Estimated by a model fitted to DFT

The complex formed by W replacing B and Zr replacing B (W_B–Zr_B) in BN in F4̄3m, no. 216 was studied in ML-estimated HSE06, where its binding energy (positive if they attract) (between neutral defects) equals 1.94 eV.

Within surrogate HSE06, the complex formed by C replacing Hf and Si replacing Hf (C_Hf–Si_Hf) in HfO₂ in Pca2₁, no. 29 is found to have a binding energy (positive if they attract) (C_Hf(+2) + Si_Hf(+1) → C_Hf–Si_Hf(+3)) of 1.19 eV.

Within ML-estimated HSE06, the complex formed by S replacing O and Ti replacing Zr (S_O–Ti_Zr) in monoclinic ZrO₂ in P2₁/c, no. 14 is found to have a binding energy (positive if they attract) (S_O(+6) + Ti_Zr(0) → S_O–Ti_Zr(+6)) of 0.96 eV.

The complex formed by Sc replacing Zr and the N interstitial (Sc_Zr–Nᵢ) in HfZrO₄ in Pc, no. 7 (atomically ordered alloy) was studied in ML-estimated HSE06, where its binding energy (positive if they attract) (Fermi level at the conduction band's bottom) equals -0.07 eV.

Within ML-HSE06, the complex formed by a H substitutional and a S substitutional (H_C–S_C) in cubic diamond (C) is found to have a binding energy (positive if they attract) (H_C(-1) + S_C(0) → H_C–S_C(-1)) of 6.09 eV.

Within ML-estimated HSE06, the complex formed by the Cr interstitial and an O self-interstitial (Crᵢ–Oᵢ) in alpha-quartz SiO₂ in P3₂21, no. 154 is found to have a binding energy (positive if they attract) (Cr_i(0) + O_i(-2) → Cr_i–O_i(-2)) of 0.81 eV.

Within ML-r2SCAN, Ti interstitial migration in GaSb in F4̄3m, no. 216 (zinc-blende, 2+ charge state) is found to have a migration barrier of 1.22 eV.

Within ML-estimated HSE06, the complex formed by Mg replacing Ti and Mo replacing Ti (Mg_Ti–Mo_Ti) in anatase TiO₂ is found to have a binding energy (positive if they attract) (Mg_Ti(+1) + Mo_Ti(+2) → Mg_Ti–Mo_Ti(+3)) of -0.01 eV.

Within estimated HSE06, Ag migration by the interstitial mechanism in Si in Fd-3m (diamond-cubic, charge 0) is found to have a migration barrier of 0.32 eV.

Within estimated HSE06, the complex formed by an In monovacancy and an In monovacancy (V_In–V_In) in bixbyite In₂O₃ is found to have a binding energy (positive if they attract) (v_In(+1) + v_In(+1) → v_In–v_In(+2)) of 1.19 eV.

The complex formed by Ba replacing Al and Ga replacing Al (Ba_Al–Ga_Al) in zinc-blende AlAs was studied in ML-HSE06 (remark: shallow levels aren't counted), where its transition level above valence band (+1/0) equals 0.48 eV.

Within surrogate HSE06, Sc on Ga's site next to Si on N's site in wurtzite GaN in P63mc is found to have a binding energy (positive if they attract) (between neutral defects) of 0.01 eV.

Within surrogate r2SCAN, Mn interstitial migration in ZnSe in F4̄3m, no. 216 (zinc-blende, 3+ charge state) is found to have a migration barrier of 0.9 eV.

Within ML-estimated HSE06, the complex formed by P replacing Si and Zr replacing C (P_Si–Zr_C) in 4H-SiC in P6₃mc, no. 186 is found to have a binding energy (positive if they attract) (P_Si(+1) + Zr_C(0) → P_Si–Zr_C(+1)) of 0.85 eV.

Within estimated HSE06, V_O-mediated C_O diffusion in BeO in P6₃mc, no. 186 (wurtzite, neutral charge state) is found to have a migration barrier of 3.29 eV.

The complex formed by a Cu monovacancy and the Mn interstitial (V_Cu–Mnᵢ) in cuprite Cu₂O was studied in ML-HSE06 (remark: shallow levels aren't counted), where its transition level above valence band (+1/0) equals 1.61 eV.